Estimates for ideal, clean interfaces

Q: What does surrogate r2SCAN+rVV10 give for TaC(100) grown on PrAlO3(10-14) (remark: this method failed a lab check: work of separation)?
A: The W_sep is 1.1 J/m².

Task: estimate the surrogate r2SCAN+rVV10 result for NbAs2(10-1) grown on Ag(111).
Answer: W_sep 1.51 J/m²

Q: What does surrogate r2SCAN+rVV10 give for Pt(111) grown on PbF2(111) (remark: this method failed a lab check: work of separation)?
A: The W_sep is 0.78 J/m².

Task: estimate the surrogate r2SCAN+rVV10 result for La(001)/ZrSi2(001) (remark: this method has passed no lab check, and failed one on pairs that react).
Answer: W_sep 2.44 J/m²

Q: What does surrogate r2SCAN+rVV10 give for SrTl(111) grown on NiSi2(111)?
A: The W_sep is 1.61 J/m².

Q: What does surrogate r2SCAN+rVV10 give for Ibam Ba2ZnAs2(010) on I4/mmm Sr4As2O(001)?
A: The W_sep is 1.08 J/m².

Task: estimate the surrogate r2SCAN+rVV10 result for ThCl4(101) grown on DyCl3(010).
Answer: W_sep 0.18 J/m²

Q: What does surrogate r2SCAN+rVV10 give for Nb3Ge(100) grown on PaAs2(001)?
A: The W_sep is 2.45 J/m².

Task: estimate the surrogate r2SCAN+rVV10 result for Ti(0001) grown on Ag2SO4(001) (remark: this method failed a lab check: work of separation).
Answer: W_sep 2.98 J/m²

Q: What does surrogate r2SCAN+rVV10 give for Cu(001)/ZnF2(110) (remark: this method failed a lab check: a work of adhesion's change between two substrates)?
A: The W_sep is 0.74 J/m².

Q: What does surrogate r2SCAN+rVV10 give for InTe(110) grown on Ti5Te4(110)?
A: The W_sep is 0.59 J/m².

Task: estimate the surrogate r2SCAN+rVV10 result for Nb3B4(101) grown on PdCu3(110).
Answer: W_sep 4.2 J/m²